Output of a DFT surrogate for materials that may not exist (not calculations).

| formula | symmetry | functional | estimated absorption onset relative to the band gap [eV] |
|---|---|---|---|
| La2BrCl5 | No. 6 | ML-r2SCAN+rVV10 shifted to the HSE06 gap | 0.127 |
| C8H16N6S2 | No. 15 | ML-r2SCAN+rVV10 shifted to the HSE06 gap | 0.082 |
| Ca2Br3Cl | No. 12 | ML-r2SCAN+rVV10 shifted to the HSE06 gap | 0.284 |
| RaCaF4 | P4/nmm | ML-r2SCAN+rVV10 shifted to the HSE06 gap | 0.211 |
| CuWO4 | Pnma | ML-r2SCAN shifted to the HSE06 gap | 0.088 |
| Au2LiNaF8 | No. 4 | ML-r2SCAN+rVV10 shifted to the HSE06 gap | 0.229 |
| Pd8Rb8K7CsBr32 | No. 15 | ML-r2SCAN+rVV10 shifted to the HSE06 gap | 0.309 |
| BeGdCsTe3 | No. 63 | ML-r2SCAN shifted to the HSE06 gap | 0.114 |